* SrSi on GaN(10-10): ML-r2SCAN interfacial energy σ 0.77 J/m^2
* FeIr2Ra6S12 [No. 12]: ML-r2SCAN+U E_form -1.53 eV atom⁻¹
* trigonal MgCl2(0001) deposited on tetragonal BaS3(001): ML-r2SCAN+rVV10 with HSE06 band edges valence band offset (MgCl2 relative to BaS3) -2.62 eV
* Cu2OS [No. 6], (101)-oriented surface: ML-PBEsol surface energy 0.42 J/m^2
* a-Si9H (density 2.258 g/cm³): ML-r2SCAN (remark: a learned potential made the glass) dielectric constant κ (static) 15.5
* Be4Nb4N7 [P63/m]: ML-r2SCAN E_form -1.22 eV atom⁻¹
* AsIn [No. 216], point defect Fe_{In}: an ML model of the study of a defect (r2SCAN+rVV10, against HSE06's band edges) (remark: further charges may be stable) ΔH_f of the defect at E_F = E_VBM + E_g/2 in its most favorable growth limit 1.16 eV
* BaKO9P3 [No. 188], point defect Ba_{K}: ML-r2SCAN with HSE06 band edges (remark: further charges may be stable) transition level ε(0/+1) measured from the VBM 5.95 eV
* AlO4V [No. 54]: ML-r2SCAN+rVV10 predicted energy gap 3.04 eV
* FeTa2 [No. 140]: ML-r2SCAN, from the Fermi surface average plasma frequency 3.01 eV
* CsGa3F8 [P4/nmm]: ML-HSE06 electronic contribution to the dielectric constant 2.42
* AlWSeBr6N2 [P21/m]: ML-r2SCAN+rVV10 effective mass of holes 6.1 mₑ